Rough figures, taken from calculations and perturbed at random

wurtzite GaN, nearest-neighbor pair of a N_i interstitial and germanium replacing a gallium atom
functional: approximate HSE06
ε(+1/0) measured down from the conduction band edge: 1.32 eV

wurtzite AlN, Ge on Al's site next to interstitial N
functional: approximate HSE06
ε(0/-2) measured down from the conduction band edge: 1.33 eV

4H-SiC, nearest-neighbor pair of interstitial fluorine and beryllium on the silicon site
functional: approximate HSE06
remark: Be_Si–F_i can rearrange into a lower defect
transition level below conduction band (-1/-3): -0.13 eV